# A fitted model's guesses for materials that may not exist (not simulated directly)

Task: estimate the ML-r2SCAN result for ScNiIn2 (space group P4/mmm).
Answer: states at Fermi level with spin-orbit coupling 0.520 per eV per atom

Task: estimate the ML-r2SCAN result for Cr2 Fe7 Mg35 Rh9 Zn15 (space group I4/mmm, No. 139).
Answer: states at Fermi level with spin-orbit coupling 0.350 per eV per atom

Task: estimate the ML-r2SCAN result for Al1 B2 Mo7 Ni3 (space group Pmc2₁, No. 26).
Answer: states at Fermi level with spin-orbit coupling 0.526 per eV per atom

Task: estimate the ML-r2SCAN result for Ir5Ag3 (space group I4/mcm).
Answer: states at Fermi level with spin-orbit coupling 0.78 per eV per atom

Q: What does ML-r2SCAN give for MoAu12Cu3 (space group P4/mmm)?
A: The states at Fermi level with spin-orbit coupling is 0.379 per eV per atom.

Q: What does ML-r2SCAN give for Ga1 Mg2 Sr1 Ti1 (space group I4mm, No. 107)?
A: The states at Fermi level with spin-orbit coupling is 0.480 per eV per atom.

Q: What does ML-r2SCAN give for Ni1 Pt14 Rh2 Ti1 V14 (space group P4mm, No. 99)?
A: The states at Fermi level with spin-orbit coupling is 0.68 per eV per atom.

Task: estimate the ML-r2SCAN result for Co1 Ir1 Zn2 (space group Cmmm, No. 65).
Answer: states at Fermi level with spin-orbit coupling 0.395 per eV per atom

Task: estimate the ML-r2SCAN result for Fe3 Rh2 Sb1 Zn1 Zr1 (space group I4/mmm, No. 139).
Answer: states at Fermi level with spin-orbit coupling 0.488 per eV per atom

Task: estimate the ML-r2SCAN result for Al5 Ba2 Pt3 (space group Cmc2₁, No. 36).
Answer: states at Fermi level with spin-orbit coupling 0.462 per eV per atom

Q: What does ML-r2SCAN give for Au1 Ni1 Zn4 (space group C2/m, No. 12)?
A: The states at Fermi level with spin-orbit coupling is 0.301 per eV per atom.

Q: What does ML-r2SCAN give for Hg2 Pd1 Rh8 (space group C2/m, No. 12)?
A: The states at Fermi level with spin-orbit coupling is 1.21 per eV per atom.

Q: What does ML-r2SCAN give for Cu18 Ga1 La3 Pt1 Sr1 (space group Cmmm, No. 65)?
A: The states at Fermi level with spin-orbit coupling is 0.487 per eV per atom.

Q: What does ML-r2SCAN give for La10 Sn7 (space group P-31m, No. 162)?
A: The states at Fermi level with spin-orbit coupling is 0.395 per eV per atom.

Q: What does ML-r2SCAN give for Hf3Zr4Ti8Sb2As6 (space group R3m)?
A: The states at Fermi level with spin-orbit coupling is 0.483 per eV per atom.

Q: What does ML-r²SCAN+rVV10 give for Y2PdAs2 (space group P63mc)?
A: The states at Fermi level with spin-orbit coupling is 0.122 per eV per atom.